Surrogate-model predictions

estimated HSE predicts that the Va<sub>C</sub>-Sn<sub>Si</sub> associate in 4H-silicon carbide (remark: shallow levels aren't counted) has a donor level (+/0) above E<sub>v</sub> of 1.6 eV.
estimated HSE gives the P<sub>O</sub>-Ca<sub>Al</sub> associate in α-alumina (R-3c, No. 167) (remark: shallow levels aren't counted) a transition level (2+/0) above E<sub>v</sub> of 2.73 eV.
ML-HSE gives the As<sub>i</sub>-In<sub>Ga</sub> associate in zinc-blende gallium arsenide (remark: shallow levels aren't counted) a double donor level (2+/+) above E<sub>v</sub> of 0.09 eV.
ML-predicted HSE predicts that B on Hf's site next to Ta on Hf's site in HfZrO4 (Pc) (an ordered alloy) (remark: shallow levels aren't counted) has a triple acceptor level (2−/3−) above E<sub>v</sub> of 5.24 eV.